Estimated by a model fitted to DFT

* orthorhombic CaTi2O4(001) grown on trigonal Li2ZrF6(10-10): surrogate r2SCAN+rVV10 (remark: this method failed a lab check: work of separation) work of separation 1.37 J/m²
* hexagonal AlB2(10-11) grown on cubic Y2O3(110): surrogate r2SCAN+rVV10 (remark: this method failed a lab check: work of separation) work of separation 1.41 J/m²
* tetragonal BaMoO4(001) grown on orthorhombic SiS2(010): surrogate r2SCAN+rVV10 work of separation 0.33 J/m²
* tetragonal Pd4S(001) grown on rock-salt TbAs(100): surrogate r2SCAN+rVV10 work of separation 2.45 J/m²
* orthorhombic NiSi(011) grown on trigonal BaMg2Bi2(10-11): surrogate r2SCAN+rVV10 (remark: this method failed a lab check: work of separation) work of separation 1.14 J/m²
* tetragonal SnO2(101) grown on rhombohedral KPrS2(10-14): surrogate r2SCAN+rVV10 work of separation 0.94 J/m²
* Fd-3m ZrMo2(111) on P3121 IrGe4(0001): surrogate r2SCAN+rVV10 work of separation 4.33 J/m²
* orthorhombic SrSn(010) grown on antifluorite Rh2P(111): surrogate r2SCAN+rVV10 work of separation 1.59 J/m²
* fcc Au(110) grown on cubic PbTiO3(110): surrogate r2SCAN+rVV10 (remark: this method failed a lab check: work of separation) work of separation 0.83 J/m²
* Im-3m Ta(110) on Cmc21 HfGeTe4(010): surrogate r2SCAN+rVV10 (remark: this method failed a lab check: work of separation) work of separation 1.99 J/m²
* hcp Er(10-11) grown on hexagonal MoTe2(0001): surrogate r2SCAN+rVV10 (remark: this method failed a lab check: work of separation) work of separation 1.75 J/m²
* orthorhombic Nb3B4(001) grown on hexagonal Sm(0001): surrogate r2SCAN+rVV10 work of separation 3.24 J/m²
* AgMg(110)/B-terminated aluminium diboride-structured ScB2(0001): surrogate r2SCAN+rVV10 (remark: this method has passed no lab check, and failed one on pairs that react) work of separation 3.24 J/m²
* cubic PtSn2(111) grown on tetragonal InGaP2(001) [zincblende (100)]: surrogate r2SCAN+rVV10 (remark: this method failed a lab check: work of separation) work of separation 1.1 J/m²
* cubic SrMg(111) grown on β-Mo2N(001): surrogate r2SCAN+rVV10 work of separation 2.27 J/m²
* MAX-phase V2GaC(0001) grown on tetragonal Sn(101): surrogate r2SCAN+rVV10 work of separation 3.32 J/m²
* monoclinic Sr2B2O5(101) grown on rhombohedral Ga2O3(01-12): surrogate r2SCAN+rVV10 work of separation 1.11 J/m²
* tetragonal TaP(101) grown on monoclinic Zn2V2O7(110): surrogate r2SCAN+rVV10 (remark: this method failed a lab check: work of separation) work of separation 1.69 J/m²
* trigonal PtSe2(0001) grown on cubic ScPd3(111): surrogate r2SCAN+rVV10 work of separation 1.62 J/m²
* fcc Co(111) grown on cubic ZnS(110): surrogate r2SCAN+rVV10 (remark: this method failed a lab check: work of separation) work of separation 1.56 J/m²
* tetragonal TaP(101) grown on tetragonal ZrH2(101): surrogate r2SCAN+rVV10 work of separation 2.68 J/m²
* bcc Mo(110) grown on tetragonal Y2BiO2(103): surrogate r2SCAN+rVV10 work of separation 2.24 J/m²
* cubic CeO2(110) grown on cubic KMgF3(110): surrogate r2SCAN+rVV10 work of separation 0.86 J/m²
* orthorhombic Cu2GeTe3(010) grown on monoclinic HfS3(001): surrogate r2SCAN+rVV10 (remark: this method failed a lab check: work of separation) work of separation 0.24 J/m²
* Pm-3m CsPbBr3(100) on Fm-3m Mg2Sn(111): surrogate r2SCAN+rVV10 work of separation 0.68 J/m²
* hexagonal YGa2(0001) grown on hexagonal TiB2(10-12): surrogate r2SCAN+rVV10 work of separation 3.03 J/m²
* hexagonal NbN(10-11) grown on bcc K(100): surrogate r2SCAN+rVV10 work of separation 0.75 J/m²
* C15 NdPt2(110) grown on rhombohedral NaInSe2(10-14): surrogate r2SCAN+rVV10 (remark: this method failed a lab check: work of separation) work of separation 1.45 J/m²
* tetragonal Ni2B(101) grown on tetragonal MoSi2(001): surrogate r2SCAN+rVV10 work of separation 4.45 J/m²
* orthorhombic Ir2Si(010) grown on orthorhombic LaCrO3(100): surrogate r2SCAN+rVV10 (remark: this method failed a lab check: work of separation) work of separation 2.07 J/m²
* tetragonal ZnF2(100) grown on tetragonal TeO2(101): surrogate r2SCAN+rVV10 work of separation 0.6 J/m²
* orthorhombic Pd3B(001) grown on orthorhombic V3B4(001): surrogate r2SCAN+rVV10 work of separation 4.23 J/m²